Learned estimates of DFT results for known or invented materials

| Compound | Functional | Remark | Electron barrier [eV] |
|---|---|---|---|
| monolayer WSi2N4 on Au(100) | ML-r2SCAN+rVV10 with HSE06 band edges | this method failed a lab check | 1.48 |
| MoS$_{2}$ monolayer in contact with Ru(0001) | ML-r2SCAN+rVV10 with HSE06 band edges | this method failed a lab check | 0.74 |
| WSi$_{2}$N$_{4}$ monolayer in contact with IrTe$_{2}$ | ML-r2SCAN+rVV10 with HSE06 band edges | this method failed a lab check | 1.99 |
| arsenene monolayer in contact with Co(10$\bar{1}$0) | ML-r2SCAN+rVV10 with HSE06 band edges | this method failed a lab check | 0.82 |